{"formula": "monoclinic strontium magnesium carbide SrMg₁₅C₈", "sg": "P2₁/m", "xc": "ML-HSEsol", "ion-clamped dielectric constant": 8.5}
{"formula": "monoclinic intermetallic LiCa₄Ni₆Al₆", "sg": "C2/c", "xc": "ML-r²SCAN", "predicted E_gap [eV]": 0.00}
{"formula": "LuV2O6", "sg": "P-1", "xc": "ML-r2SCAN+U", "B0 [GPa]": 128}
{"formula": "In₀.₆₈₇₅Al₀.₃₁₂₅As₀.₈₇₅P₀.₁₂₅/InAs₀.₃₇₅P₀.₆₂₅ heterojunction (substrate: AlP(001))", "xc": "ML-HSE06+SOC", "remark": "this method failed a lab check", "valence band discontinuity ΔEv (positive if higher in In₀.₆₈₇₅Al₀.₃₁₂₅As₀.₈₇₅P₀.₁₂₅) [eV]": 0.05}
{"formula": "C11H10ClN3O", "sg": "P-1", "xc": "ML-r²SCAN", "shear modulus G [GPa]": 5.0}
{"formula": "1T-TaS₂–1L PtS₂ interface", "xc": "ML-r2SCAN+rVV10", "rigid work of separation [J/m^2]": 0.28}
{"formula": "AlAs₀.₈₇₅Sb₀.₁₂₅/In₀.₅₆₂₅Ga₀.₄₃₇₅As₀.₅₆₂₅P₀.₄₃₇₅ heterojunction (substrate: GaAs(001))", "xc": "ML-HSE06+SOC", "remark": "this method failed a lab check", "conduction band discontinuity ΔEc (positive if higher in In₀.₅₆₂₅Ga₀.₄₃₇₅As₀.₅₆₂₅P₀.₄₃₇₅) [eV]": -0.25}
{"formula": "rock salt KF (110)", "case": "from the bulk band edges", "xc": "ML-HSE", "E_vac − E_VBM [eV]": 7.63}
{"formula": "AgMnPS4", "sg": "Pna21", "case": "(110) surface, from the bulk band edges", "xc": "ML-r²SCAN", "E_vac − E_VBM [eV]": 5.94}
{"formula": "amorphous Al84As11Ti5 oxide", "xc": "ML-HSE", "remark": "a learned potential made the glass", "predicted gap with tail states [eV]": 4.67}
{"formula": "VSn₂ contact on GaN(10-10)", "xc": "ML-r2SCAN with HSE06 band edges", "remark": "this method failed a lab check", "φBn [eV]": 0.85}
{"formula": "F-43m VFeSb(110) on R-3c IrF3(10-11)", "xc": "ML-r2SCAN+rVV10 with HSE06 band edges", "valence band discontinuity ΔEv (positive if higher in VFeSb) [eV]": 0.65}
{"formula": "rhombohedral Li₂ScClO₆", "sg": "R3", "case": "Oᵢ", "xc": "ML-r2SCAN with HSE06 band edges", "remark": "further charges may be stable", "ε(+/0) − Ev [eV]": 1.44}
{"formula": "orthorhombic intermetallic Hf₂NiPt (011)", "sg": "Amm2", "xc": "ML-r²SCAN", "surface energy γ [J/m^2]": 2.04}
{"formula": "amorphous Pb₀.₆₃Te₀.₂₃Al₀.₁₄O₁.₃", "xc": "ML-r2SCAN+rVV10", "remark": "a learned potential made the glass", "per-atom formation energy [eV/atom]": -1.51}
{"formula": "AgIn5S8", "sg": "P-4", "xc": "ML-HSE", "predicted E_gap [eV]": 1.67}
{"formula": "orthorhombic Cs₆LiAl₃At", "sg": "Aea2", "xc": "ML-r²SCAN", "formation energy from the elements [eV/atom]": -0.29}
{"formula": "NaNiUSe3", "sg": "Cmcm", "case": "neutral Se vacancy, Se-rich", "xc": "ML-r²SCAN", "E_f [eV]": 3.04}
{"formula": "amorphous La₀.₈₂Al₀.₁₈Ox", "xc": "ML-r2SCAN+rVV10", "remark": "a learned potential made the glass", "Young's modulus [GPa]": 82}
{"formula": "β-AlIn₀.₂₅Ga₀.₇₅O₃/β-AlGaO₃ heterojunction (substrate: β-Al₀.₇₅In₀.₅Ga₀.₇₅O₃(−201))", "xc": "an ML model of a dielectric-dependent hybrid+SOC", "remark": "this method failed a lab check", "valence band discontinuity ΔEv (positive if higher in β-AlIn₀.₂₅Ga₀.₇₅O₃) [eV]": 0.08}
{"formula": "tetragonal platinum bismuth selenide Pt₄BiSe₃", "sg": "P-42m", "xc": "ML-r²SCAN", "B0 [GPa]": 105}
{"formula": "hexagonal magnesium iridium germanide Mg₂IrGe", "sg": "P6₃/mmc", "xc": "ML-r²SCAN", "free-carrier plasma frequency [eV]": 4.97}
{"formula": "BiTa7O19", "sg": "P-6c2", "xc": "ML-r²SCAN", "formation energy from the elements [eV/atom]": -2.95}
{"formula": "tetragonal Fe₂B(101) on top of rhombohedral Bi₂Se₃(0001)", "xc": "ML-r2SCAN+rVV10 with HSE06 band edges", "remark": "this method failed a lab check", "φBn [eV]": -0.68}
{"formula": "Hf(10-10)–1L SnSe₂ interface", "xc": "ML-r2SCAN+rVV10 with HSE06 band edges", "remark": "this method failed a lab check", "φBn [eV]": 0.34}
{"formula": "monoclinic Ru₂OBr₈", "sg": "C2/m", "xc": "ML-r2SCAN+rVV10", "predicted E_gap [eV]": 0.26}
{"formula": "triclinic MgZr(VO₄)₂", "sg": "P-1", "case": "Pd_Zr", "xc": "ML-DD-RSH-CAM", "remark": "further charges may be stable", "ε(0/-) − Ev [eV]": 2.66}
{"formula": "TaN(10-10) [P-62m]/InSe(0001) [P-6m2] interface", "xc": "ML-r2SCAN+rVV10", "remark": "this method failed a lab check", "work of separation per unit area [J/m^2]": 1.45}
{"formula": "monoclinic cesium gold hydride CsAuH₄", "sg": "C2/c", "xc": "ML-HSE", "predicted E_gap [eV]": 4.47}
{"formula": "amorphous Ge42As23Te35", "xc": "an ML model of a learned potential", "ρ_mass [g/cm3]": 5.20}
{"formula": "tetragonal CaMoO₄(001)/orthorhombic KO(111) interface", "xc": "ML-r2SCAN+rVV10", "remark": "this method failed a lab check", "work of separation per unit area [J/m^2]": 0.30}
{"formula": "monoclinic lithium strontium cerium sulfide LiSrCeS₃", "sg": "P2₁/c", "xc": "ML-r²SCAN", "ion-clamped dielectric constant": 5.12}